Estimates, from a fitted model

Columns: ML-estimated longitudinal sound velocity [m/s]; ML-estimated enthalpy of formation ΔH_f [eV/atom]
BrF = 2242 -0.58
Re0.2Fe0.8 = 5385 0.04
Li2CoGe = 5150 -0.33
Ho-La compound Ho0.05La0.95 = 2647 -0.03
AgTe6O6 = 3294 -0.73
In2SmPd = 3807 -0.75
Cr2NiC (chromium nickel carbide) = 6641 -0.12
TaNi3Mn3N2 (tantalum nickel manganese nitride) = 5613 -0.46